Surrogate-model predictions:

Task: estimate the ML-r2SCAN result for Ba9Ge4 (P6_3/mmc, #194).
Answer: product of resistivity and electron mean free path along the most favourable axis 131 ×10⁻¹⁶ Ω m²

Q: What does ML-r2SCAN+U shifted to the HSE06 gap give for Mn11O18 (P1)?
A: The 589 nm absorption coefficient due to k-conserving transitions is 9.0 per μm.